Machine-learning estimates, not calculations

ML-r2SCAN+rVV10 gives a film of TaMoN(001) on Sr4As2O(110) (remark: this method failed a lab check: work of separation) a work of separation W_sep of 0.54 J/m2. ML-r2SCAN+rVV10 predicts that a film of Ru2Si(010) on NaN3(01-12) (remark: this method failed a lab check: work of separation) has a work of separation W_sep of 0.76 J/m2. ML-r2SCAN+rVV10 gives a film of Cu(100) on VTc(110) a work of separation W_sep of 4.33 J/m2. ML-r2SCAN+rVV10 gives Pnma IrGe(011) on R-3m Sr3P2O8(01-12) (remark: this method failed a lab check: work of separation) a work of separation W_sep of 1.07 J/m2.